Machine-learning estimates for possibly hypothetical materials.

We ran ML-r²SCAN on Zr$_{6}$BSb$_{2}$ (P$\bar{6}$2m, hexagonal) and found that its cohesive energy with spin-orbit coupling is 5.68 eV/atom.